Estimates, from a fitted model

For each compound: ML-estimated band gap [eV]; ML-estimated formation enthalpy [eV/atom]; ML-estimated modulus of rigidity [GPa]; ML-estimated melting point [kelvins]
CsTb0.9Y0.1O2 = 4.31 -3.0 40 1905
Sn(Cr3S4)2 = 0.90 -0.8 40 1478
Ca3Ni2O4Cl2 = 2.26 -2.4 39 1601
CaCu0.7Ag1.05P2 = 1.29 -0.60 41 1278
As0.69P0.31 = 0.22 0.00 25 857
Lu0.37Dy0.63VO4 = 3.63 -3.2 53 1998
Ba0.96Sr0.04LaAgTe3 = 1.65 -1.5 19 1439
Na0.9Li2.1BP2 (P21/c) = 2.47 -0.55 17 932
Rb2NaVCl6 = 2.60 -2.0 11 872
PbTe0.77Se0.23 = 0.25 -0.39 24 1196
LiFeAs2O7 = 2.50 -1.7 43 1142
Cs2TiAg2Se4 = 2.02 -1.0 13 1187
Mn6.86Ce1.14O12 = 1.26 -2.3 68 1752
SiMn4Te0.1Co0.005S5.9 = 2.85 -1.0 26 1431
MnCr0.03As1.97O6 = 2.74 -1.7 69 1270
Na2ZnSnS4 = 2.59 -1.0 10 1094
KAsH4O5 = 5.43 -1.4 13 619
Ti0.75V0.25Bi24O41 = 3.10 -1.3 28 1177
Zn0.85S0.87Ga0.15P0.13 = 2.77 -0.9 35 1612
GdAlZn4O7 = 3.76 -2.5 53 2023
KAg2InS3 = 2.13 -0.67 14 1015
Cs2NaGaCl6 (Fm-3m) = 5.28 -2.0 12 813
SiTeAs2 = 0.83 -0.13 20 872
Lu0.33Gd0.67VO4 = 3.63 -3.1 49 1942
In1.96Fe0.04O3 = 3.18 -1.9 64 2032
BeBi0.3Sb1.7 = 0.37 -0.04 33 933
Ba5PbSi3W2O18 = 3.46 -2.9 37 1633
SmAgO2 = 3.45 -2.4 30 1996
H3Sc = 2.38 -0.52 59 1218
HfS1.06Se0.94 = 1.54 -1.6 26 1680
BaYAgS3 = 2.61 -1.9 30 1582
As0.75P0.25 (Cmce) = 0.10 -0.01 21 846